Estimated by a model fitted to DFT

The In_B-Na_i complex in cubic BN was studied in estimated HSE06, where its complex binding energy for total charge 0 equals 0.71 eV.
Within ML-HSE06, a defect pair of substitutional C and interstitial vanadium in diamond cubic Si is found to have a binding energy (positive if they attract) (Fermi level at the valence band's top) of -0.03 eV.
The nearest-neighbour configuration of an interstitial N atom and an interstitial Co atom in m-HfO2 was studied in ML-estimated HSE06, where its binding energy (positive if they attract) (between neutral defects) equals 2.46 eV.
The K_Ga substitutional defect adjacent to the Lu_Ga substitutional defect in hexagonal GaN was studied in estimated HSE06, where its binding energy (positive if they attract) (between neutral defects) equals 0.23 eV.
The O_C-Y_Si complex in 4H-SiC (P63mc) was studied in estimated HSE06, where its neutral complex dissociation energy equals 3.92 eV.
Within ML-predicted HSE06, Ta on Y's site next to a vacancy of O in cubic Y2O3 (Ia-3) is found to have an equilibrium binding energy at mid-gap of -0.56 eV.
A nearest-neighbor pair of a H interstitial and Te in place of one O atom in hexagonal La2O3 was studied in estimated HSE06, where its complex binding energy, Te_O(+6) + H_i(+1) → Te_O–H_i(+7) equals -0.52 eV.
Within estimated HSE06, one Si atom in place of a host Zr atom and Al substituting for Zr side by side in monoclinic ZrO2 (P21/c) is found to have an energy lowering upon pairing, Al_Zr(-1) + Si_Zr(0) → Al_Zr–Si_Zr(-1) of 0.68 eV.
Within ML-predicted HSE06, substitutional S on the Ge sublattice next to a Cu atom at an interstitial site in diamond-cubic Ge (Fd-3m) is found to have a binding energy in the neutral charge state of 0.79 eV.
Within estimated HSE06, K at a site normally held by Zr in the first coordination shell of an interstitial H atom in HfZrO4 (Pc) (an ordered alloy) is found to have a binding energy of the -2 complex of 0.87 eV.
A Cr atom at an interstitial site beside substitutional Mg on the Zn sublattice in zinc-blende ZnSe was studied in surrogate HSE06, where its neutral complex dissociation energy equals 0.16 eV.
Within ML-HSE06, the first-neighbour pair formed by one I atom in place of a host O atom and Ti on the Si sublattice in hafnon, HfSiO4 is found to have a stabilization energy of the pair in I_O(+3) + Ti_Si(+1) → I_O–Ti_Si(+4) of 1.2 eV.
The nearest-neighbour configuration of the In vacancy and a single Zn vacancy in InGaZnO4 (P2/m) (an ordered alloy) was studied in surrogate HSE06, where its pair binding energy (v_In(0) + v_Zn(-2) → v_In–v_Zn(-2)) equals 0.77 eV.
Sc at a Zn site paired with interstitial N in wurtzite ZnO (P63mc) was studied in ML-HSE06, where its neutral complex dissociation energy equals 1.86 eV.
Te on C's site next to interstitial H in diamond (C) was studied in estimated HSE06, where its binding energy of the pair in charge state +2 equals 0.06 eV.
Be on Sn's site next to W on Sn's site in rutile SnO2 was studied in ML-HSE06, where its pair binding energy at total charge +1 equals 1.43 eV.